Values estimated by a neural network for real and hypothetical materials:

With ML-r2SCAN with spin–orbit coupling, we obtain for tetragonal Na3GeH7 (space group P42/mnm, tetragonal) a valence-band spin splitting of 0.00 meV.
With ML-r2SCAN, we obtain for tetragonal Y5GeGa2 (space group I4/mcm, tetragonal) a ρ_calc of 5.34 g/cm3.
With ML-r2SCAN with spin–orbit coupling, we obtain for orthorhombic Ba3Zn6Si4MoO20 (space group C2221, orthorhombic) a spin splitting ΔCB of 0.0 meV.
Calculations on trigonal Ag2OsMgH6 (space group P-3m1, trigonal) with ML-r2SCAN shifted to the HSE06 gap yield a Δn (long-wavelength limit) of 0.204.
With ML-r2SCAN, we obtain for orthorhombic In2TeI4 (space group P212121, orthorhombic) a r2SCAN-calculated gap in the absence of spin-orbit effects of 2.02 eV.
With ML-r2SCAN+rVV10, we obtain for Sr5Bi2 (space group Cmcm) a magnetic moment of 0.068 μB per atom.
With ML-r2SCAN with HSE06 band edges, we obtain for a La-for-Cu substitution in tetragonal CuSiSe2 (space group I-42d, tetragonal) (growth conditions giving the lowest defect formation energy) (remark: further charges may be stable) a defect formation energy of the +1 charge state for EF at the valence band edge of 2.86 eV.
With ML-r2SCAN, we obtain for the (10-10) surface plane of hexagonal CaAl9HfO15(GaO3) (space group P63/m, hexagonal) a height of occupied surface states above the valence-band maximum (VBM) of 1.17 eV.